# ML estimates for known or invented materials

## PdC₃P₂ in Pmc2₁
ML-r²SCAN results
Drude plasma frequency: 1.9 eV

## Mn₂FeGa in P6̄2m
ML-r²SCAN results
Drude plasma frequency: 3.0 eV

## BaYGe in P4/nmm
ML-r²SCAN results
Drude plasma frequency: 1.4 eV

## InAl4 in P63/mmc
ML-r²SCAN results
Drude plasma frequency: 9.4 eV